crystal; symmetry; system; theory; remark; result
Ir; Fm-3m, no. 225; isolated Sn impurity; ML-r2SCAN; -; heat of solution from its element 0.57 eV
Li3MgZn; R3m; (01-18) surface; ML-r2SCAN; -; surface energy 0.69 J/m²
ZrNbMo2C2N2; P3m1, no. 156; -; ML-r2SCAN; -; resistivity at 300 K 69 μΩ cm
BiCrGeO5; Fmm2, no. 42; -; ML-r2SCAN+U and HSE06; -; electronic permittivity 4.78
Ba3AuBr5 (11-22) surface; P-6m2, no. 187; -; ML-r2SCAN+rVV10; -; surface energy 0.37 J/m²
CaInMo2O8; I-4, no. 82; -; ML-r2SCAN+U+rVV10; -; predicted band gap 0.99 eV
La5Sn3Br; P63/mcm; -; ML-r2SCAN; -; predicted band gap 0.00 eV
BaSr2O3; Immm, no. 71; H interstitial defect, in the growth that favours it most; ML-r2SCAN with HSE06 band edges; further charges may be stable; formation energy with Fermi level in mid gap 0.68 eV